ML-HSE06 + spin-orbit coupling gives the junction between AlGaAs (Al fraction 0.3125) and CdMgS (Cd fraction 0.1875) (substrate: In0.09Ga0.91As(001)) (remark: this method failed a lab check) an Ec(second layer) - Ec(first layer) of -0.02 eV.
ML-HSE06 + spin-orbit coupling predicts that the junction between InGaAs (In fraction 0.5) and HgZnS (Hg fraction 0.375) (substrate: InP(001)) (remark: this method failed a lab check) has an Ec(second layer) - Ec(first layer) of 0.01 eV.
ML-HSE06 + spin-orbit coupling predicts that the junction between GaAsP (P fraction 0.3125) and aluminum arsenide (substrate: Ge(110)) (remark: this method failed a lab check) has an Ec(second layer) - Ec(first layer) of -0.02 eV.
ML-HSE06 + spin-orbit coupling predicts that the junction between InGaAs (In fraction 0.5) and InAlP (In fraction 0.6875) (substrate: GaAs(001)) (remark: this method failed a lab check) has an Ec(second layer) - Ec(first layer) of 0.64 eV.
ML-HSE06 + spin-orbit coupling predicts that the junction between SiGe (Ge fraction 0.4375) and SiGe (Ge fraction 0.0625) (substrate: GaAs(110)) (remark: this method failed a lab check) has an Ec(second layer) - Ec(first layer) of -0.23 eV.
ML-HSE06 + spin-orbit coupling predicts that the junction between In0.4375Ga0.5625As0.0625P0.9375 and AlGaAs (Al fraction 0.4375) (substrate: Al0.8125Ga0.1875P(001)) (remark: this method failed a lab check) has an Ec(second layer) - Ec(first layer) of -0.03 eV.
ML-HSE06 + spin-orbit coupling gives the junction between InGaP (In fraction 0.125) and gallium phosphide (substrate: GaP(110)) (remark: this method failed a lab check) an Ec(second layer) - Ec(first layer) of 0.10 eV.
ML-HSE06 + spin-orbit coupling predicts that Al0.1875Ga0.8125As0.625P0.375/InP on GaAs(001) (remark: this method failed a lab check) has an Ec(second layer) - Ec(first layer) of -0.45 eV.
ML-HSE06 + spin-orbit coupling predicts that In0.75Ga0.25As0.375P0.625/In0.125Al0.125Ga0.75As on GaSb(001) (remark: this method failed a lab check) has an Ec(second layer) - Ec(first layer) of -0.02 eV.
ML-HSE06 + spin-orbit coupling gives In0.25Al0.6875Ga0.0625P/Al0.125Ga0.875As0.8125Sb0.1875 on GaAs(001) (remark: this method failed a lab check) an Ec(second layer) - Ec(first layer) of 0.18 eV.
ML-HSE06 + spin-orbit coupling gives the junction between Cd0.0625Mg0.9375Se0.9375Te0.0625 and aluminum arsenide (substrate: In0.375Al0.625As(001)) (remark: this method failed a lab check) an Ec(second layer) - Ec(first layer) of -0.11 eV.
ML-HSE06 + spin-orbit coupling predicts that the junction between indium arsenide and In0.3125Ga0.6875As0.9375P0.0625 (substrate: InAs(001)) (remark: this method failed a lab check) has an Ec(second layer) - Ec(first layer) of 0.11 eV.
ML-HSE06 + spin-orbit coupling predicts that the junction between ZnMgSe (Zn fraction 0.9375) and AlGaSb (Al fraction 0.75) (substrate: GaSb(001)) (remark: this method failed a lab check) has an Ec(second layer) - Ec(first layer) of 0.88 eV.
ML-HSE06 + spin-orbit coupling predicts that the junction between InAlP (In fraction 0.6875) and Al0.0625Ga0.9375As0.0625Sb0.9375 (substrate: ZnTe(110)) (remark: this method failed a lab check) has an Ec(second layer) - Ec(first layer) of 0.39 eV.
ML-HSE06 + spin-orbit coupling gives Si0.25Ge0.75/Si0.78125Ge0.21875 on Si0.5Ge0.5(001) (remark: this method failed a lab check) an Ec(second layer) - Ec(first layer) of -0.41 eV.
ML-HSE06 + spin-orbit coupling predicts that the junction between Zn0.4375Cd0.5625Se0.625Te0.375 and HgZnTe (Hg fraction 0.25) (substrate: ZnTe(001)) (remark: this method failed a lab check) has an Ec(second layer) - Ec(first layer) of 0.44 eV.